Compound; Symmetry; Functional; Interband ε_2 at 1 eV
V4Nb12Ti7Zr; P3m1; ML-r2SCAN meta-GGA; 52.5